Estimates for ideal, clean interfaces

CaAg(010) on Ni₃S₂(011̄2) by ML-estimated r2SCAN+rVV10 -> work of separation 2.18 J m⁻²